Surrogate-model predictions

1. Fm-3m Al(111) on P63/mmc Zr3Al3C5(0001): surrogate r2SCAN+rVV10 work of separation 1.98 J m-2
2. Pnma Sb2Se3(100) on P-3m1 La2O2S(01-11): surrogate r2SCAN+rVV10 work of separation 0.37 J m-2
3. I4/mcm Ir3Si(001) on P21/c TaON(100): surrogate r2SCAN+rVV10 (remark: this method failed a lab check: work of separation) work of separation 2.11 J m-2
4. In (101) on a K2SiF6 (110) substrate: surrogate r2SCAN+rVV10 (remark: this method failed a lab check: work of separation) work of separation 0.21 J m-2
5. P63/mmc V2AlC(0001) on Pm-3m LaPd3(111): surrogate r2SCAN+rVV10 work of separation 3.65 J m-2
6. TaN-terminated Ta2N (10−11) (ε-Fe2N structure)–Zn (0001) interface: surrogate r2SCAN+rVV10 (remark: this method has passed no lab check, and failed one on pairs that react) work of separation 2.01 J m-2
7. Sr3P4 (010) on a SiGe (110) substrate: surrogate r2SCAN+rVV10 work of separation 1.23 J m-2
8. Sb (0001) on a ThRh3 (111) substrate: surrogate r2SCAN+rVV10 work of separation 2.32 J m-2
9. TiSi (001) (FeB structure)–RuAl (110) interface: surrogate r2SCAN+rVV10 (remark: this method has passed no lab check, and failed one on pairs that react) work of separation 3.8 J m-2
10. Fe (100) on a FeSi (100) substrate: surrogate r2SCAN+rVV10 (remark: this method failed a lab check: work of separation) work of separation 4.08 J m-2
11. YB4 (100) on a Ge2As2Te5 (0001) substrate: surrogate r2SCAN+rVV10 (remark: this method failed a lab check: work of separation) work of separation 1.87 J m-2
12. YN (100) on a BaZnF4 (010) substrate: surrogate r2SCAN+rVV10 work of separation 0.62 J m-2
13. TbZn (110) on a Pd2Ge (10-10) substrate: surrogate r2SCAN+rVV10 work of separation 3.04 J m-2
14. Zr (10-11) on a Ca2AsI (0001) substrate: surrogate r2SCAN+rVV10 (remark: this method failed a lab check: work of separation) work of separation 0.75 J m-2
15. Ti3AlN (100) on an InSb (100) substrate: surrogate r2SCAN+rVV10 (remark: this method failed a lab check: work of separation) work of separation 1.75 J m-2
16. Fm-3m Pd(111) on P6/mmm LaZn5(0001): surrogate r2SCAN+rVV10 work of separation 4.04 J m-2
17. CuAl2 (101) on a Ta2Se (001) substrate: surrogate r2SCAN+rVV10 work of separation 0.53 J m-2
18. Cu (110) on a Bi2MgO6 (101) substrate: surrogate r2SCAN+rVV10 (remark: this method failed a lab check: work of separation) work of separation 3.2 J m-2
19. GaN (11−20) (wurtzite structure)–Co (0001) interface: surrogate r2SCAN+rVV10 (remark: this method failed its lab check) work of separation 2.4 J m-2
20. fcc Co (111) on a cubic CuI (110) substrate: surrogate r2SCAN+rVV10 (remark: this method failed a lab check: work of separation) work of separation 1.22 J m-2
21. Hf5Te4 (100) on a CuCl (110) substrate: surrogate r2SCAN+rVV10 (remark: this method failed a lab check: work of separation) work of separation 1.08 J m-2
22. Pt (110) on a RuGa2 (010) substrate: surrogate r2SCAN+rVV10 (remark: this method failed a lab check: work of separation) work of separation 3.91 J m-2
23. ScRh3 (100) on a NaN3 (01-12) substrate: surrogate r2SCAN+rVV10 (remark: this method failed a lab check: work of separation) work of separation 0.91 J m-2
24. Ag (110) on a Li (111) substrate: surrogate r2SCAN+rVV10 work of separation 1.98 J m-2
25. Ti5Se4 (100) on a ZrAl3 (101) substrate: surrogate r2SCAN+rVV10 work of separation 1.38 J m-2
26. I4/mcm Ni2B(101) on Pnma Ni3B(001): surrogate r2SCAN+rVV10 work of separation 5.05 J m-2
27. ErMg (100) on a NiGe (001) substrate: surrogate r2SCAN+rVV10 work of separation 3.37 J m-2
28. RbI (100) on a CuSbS2 (100) substrate: surrogate r2SCAN+rVV10 work of separation 0.22 J m-2
29. tetragonal YSi2 (001) on a Sc3InN (100) substrate: surrogate r2SCAN+rVV10 work of separation 2.45 J m-2
30. Cr5B3 (101) on a KMgH3 (100) substrate: surrogate r2SCAN+rVV10 (remark: this method failed a lab check: work of separation) work of separation 1.23 J m-2
31. PrMg (110) on a Ti8Se3 (001) substrate: surrogate r2SCAN+rVV10 work of separation 2.15 J m-2
32. NdCd (111) on a TaB2 (0001) substrate: surrogate r2SCAN+rVV10 work of separation 3.77 J m-2